Tl3BSe3 (P21/m)
functional: ML-r2SCAN and r2SCAN+rVV10
static dielectric constant: 25.1

LuGa3O6 (R-3)
functional: ML-HSE06 hybrid DFT
static dielectric constant: 15.7

WMo2S6 (P3m1)
functional: ML-r2SCAN+rVV10 and HSE06
static dielectric constant: 10.6

K4W2OCl10 (I4/mmm)
functional: ML-r2SCAN+rVV10 and HSE06
static dielectric constant: 6.8